{"formula": "HgZn7Te8(110) surface", "sg": "F-43m, No. 216", "case": "from the bulk band edges", "xc": "ML-HSE06", "ionization energy [eV]": 5.5}
{"formula": "a-Si17As15Sb8Te60", "xc": "ML-r2SCAN with HSE06's shift", "remark": "a learned potential made the glass; this method failed a lab check", "predicted Tauc gap [eV]": 0.9}
{"formula": "BaMnSnS4", "sg": "Fdd2, No. 43", "case": "substitutional N on the S site (N(S))", "xc": "ML-r2SCAN+rVV10 with HSE06 band edges", "remark": "further charges may be stable", "transition level above valence band (0/-1) [eV]": 1.3}
{"formula": "SrSnO3/KTa0.25Nb0.75O3 on Ca0.5Pb0.5Zr0.5Ge0.5O3(001)", "xc": "an ML model of a dielectric-dependent hybrid with spin–orbit coupling", "remark": "this method failed a lab check", "hole barrier from the first layer into the second [eV]": -0.7}
{"formula": "Ca5Sb6V4O24", "sg": "P-1, No. 2", "xc": "ML-HSE06", "predicted band gap [eV]": 3.3}
{"formula": "I-42d AgInTe2(110) on Pnma CaSnO3(001)", "xc": "ML-r2SCAN+rVV10", "remark": "this method failed a lab check", "work of separation [J/m²]": 0.8}
{"formula": "a-As39Si45Te16", "xc": "ML-r2SCAN with HSE06's shift", "remark": "a learned potential made the glass; this method failed a lab check", "predicted Tauc gap [eV]": 1.0}
{"formula": "Hf2N2Po", "sg": "P21/m, No. 11", "case": "Po-on-N antisite defect (Po(N))", "xc": "ML-r2SCAN with HSE06 band edges", "remark": "further charges may be stable", "transition level above valence band (+1/0) [eV]": 0.8}
{"formula": "Ga2S3", "sg": "R-3c, No. 167", "case": "substitutional Ni on the Ga site (Ni(Ga)), in the growth that favours it most", "xc": "ML-r2SCAN with HSE06 band edges", "remark": "further charges may be stable", "formation energy with Fermi level in mid gap [eV]": 0.6}
{"formula": "amorphous ZrO2–Ru3Cu interface", "xc": "ML-r2SCAN", "remark": "a learned potential made the glass", "unrelaxed work of separation [J/m²]": 1.9}
{"formula": "RbMg2PH2", "sg": "Cmcm, No. 63", "case": "at 300 K", "xc": "ML-r2SCAN", "isotopically pure lattice thermal conductivity [W/(m K)]": 3.0}
{"formula": "LuVO4", "sg": "I41/a, No. 88", "case": "substitutional I on the O site (I(O))", "xc": "ML-HSE06", "remark": "further charges may be stable", "transition level above valence band (+1/0) [eV]": 2.6}